Surrogate-model predictions

## diamond-cubic germanium, Ag_Ge-F_i complex
ML-predicted HSE results
binding energy (positive if they attract) (between neutral defects): 0.86 eV

## bixbyite indium sesquioxide, Nb_In-Sn_In complex
ML-predicted HSE results
binding energy (positive if they attract) (Nb_In(+2) + Sn_In(+1) → Nb_In–Sn_In(+3)): -0.63 eV

## wurtzite gallium(III) nitride [P6_3mc, no. 186], Hf_Ga-Ti_Ga complex
surrogate HSE results
binding energy (positive if they attract) (Hf_Ga(+1) + Ti_Ga(0) → Hf_Ga–Ti_Ga(+1)): 0.18 eV

## β-silicon nitride, Se_N-Ti_Si complex
estimated HSE results
binding energy (positive if they attract) (Se_N(-1) + Ti_Si(-1) → Se_N–Ti_Si(-2)): 0.41 eV

## ferroelectric orthorhombic hafnium dioxide, Se_O-Zr_Hf complex
ML-HSE results
binding energy (positive if they attract) (Fermi level at the host's own trapped hole's level): -0.17 eV

## HfZrO4 [Pc], Re on Hf's site next to a vacancy of O, an ordered alloy
estimated HSE results
binding energy (positive if they attract) (Re_Hf(+3) + v_O(+2) → Re_Hf–v_O(+5)): -0.4 eV

## 2H-MoS2 [P63/mmc], La on Mo's site next to Si on S's site
estimated HSE results
binding energy (positive if they attract) (Fermi level at the conduction band's bottom): -0.46 eV

## monoclinic gallia, Al_Ga-Fe_i complex
ML-HSE results
binding energy (positive if they attract) (Fermi level at the host's own trapped hole's level): 0 eV

## tetragonal strontium titanium oxide [I4/mcm, no. 140], Si_O-Co_i complex
ML-HSE results
binding energy (positive if they attract) (Fermi level at mid-gap): -0.05 eV

## α-aluminium oxide [R-3c, no. 167], B_Al-C_Al complex
estimated HSE results
binding energy (positive if they attract) (between neutral defects): 1.01 eV

## sinoite (disilicon dinitride oxide), P_N-Co_i complex
surrogate HSE results
binding energy (positive if they attract) (Fermi level at the conduction band's bottom): 0.19 eV

## diamond (carbon), Ga_C-C_i complex
estimated HSE results
binding energy (positive if they attract) (Fermi level at the valence band's top): 4.37 eV